The numbers that follow are not calculations or measurements: all are machine-learned estimates of what the specified method would give. Some random noise has been added.

This section concerns an interface between TiRh3 (relaxed from COD 1537861) and Si(001) containing one Au atom in an interstitial position (remark: an idealized interface), whose segregation energy per atom (most stable interface position minus a position inside the semiconductor) in surrogate r2SCAN is -2.90 eV.
This section concerns an interface holding Ti at an areal density of 5.7 nm^-2 between Rh(001) and β-gallia-type Ga2O3(100) (remark: this method failed a lab check: a work of adhesion's change between two substrates), whose impurity-modified work of separation in surrogate r2SCAN+rVV10 is about 2.5 J/m².
Applied to an interstitial Cu atom and substitutional Li on the Ga site on neighbouring sites in zinc-blende GaSb, surrogate HSE06 gives the neutral-pair binding energy as 1.31 eV.
Density functional theory with surrogate r2SCAN+rVV10 puts the relaxed separation energy per unit area for an interface holding 3.6e14 atoms/cm² of S between Ni(111) and RuO2(100) (rutile structure) (remark: this method has passed no lab check, and failed one on pairs that react) at 1.3 J/m².
Surrogate r2SCAN predicts the segregation energy (best interface site versus semiconductor bulk, negative values favour pile-up) for the Mo/Ge(001) heterointerface hosting the Pt interstitial (remark: an idealized interface) to be -2.0 eV.
Our surrogate r2SCAN estimate of the segregation energy (negative when the best interface site is more stable than a site inside the semiconductor) for the ZrAg/Si(001) heterointerface hosting substitutional Sn (remark: an idealized interface) is about -0.7 eV.
Evaluating the impurity-modified work of separation for the Ti(0001)/ZnF2(100) (rutile structure) interface after the addition of F at an areal density of 2.7 nm^-2 (remark: not checked against measurements) with surrogate r2SCAN gives 2.4 J/m2.
The surrogate HSE06 prediction for the defect-pair binding energy (all species neutral, positive for attraction) of the Ag interstitial in the first coordination shell of the W_i defect in rhombohedral LaAlO3 is 0.5 eV.
Entry for a single N atom replacing Si located at the SiGe(001)/YSe (relaxed from COD 1538958) boundary (remark: an idealized interface): surrogate r2SCAN dopant segregation energy (positive if the dopant prefers the semiconductor interior to every interface site) = about -0.7 eV.
